Estimated by a model fitted to DFT

At the ML-predicted HSE06 level, an interstitial Ni atom adjacent to a single Li interstitial in wurtzite GaN [P63mc] (remark: shallow levels aren't counted) shows a thermodynamic +2/+1 level above the valence band of 1.31 eV.

At the ML-HSE06 level, the Mg_Hf-Mo_Hf pair in polar orthorhombic HfO2 [Pca21] (remark: shallow levels aren't counted) shows an energy of the -1/-2 transition above the valence band top of 3.64 eV.

According to estimated HSE06, the nearest-neighbour configuration of interstitial Be and Nb substituting for Si in beta-Si3N4 (remark: shallow levels aren't counted) has a transition level above valence band (+1/0) of 3.58 eV.

At the estimated HSE06 level, a nearest-neighbor pair of a Na_i interstitial and the As vacancy in zinc-blende GaAs shows a neutral binding energy of 1.55 eV.

At the ML-HSE06 level, a vacancy of Si next to interstitial vanadium (V, which isn't a vacancy) in diamond cubic Si [Fd-3m] (remark: shallow levels aren't counted) shows an acceptor ionization energy (0/-) of 0.76 eV.

At the ML-HSE06 level, Y on C's site next to interstitial C in C [Fd-3m] shows a binding energy, neutral complex from neutral partners of 3.99 eV.

At the surrogate HSE06 level, Si on C's site next to a vacancy of C in 4H-SiC [P63mc] shows a pair binding energy at total charge -1 of 1.37 eV.

At the surrogate HSE06 level, the 0 state of diffusing N interstitials in zinc-blende GaP shows a migration barrier of 1.43 eV.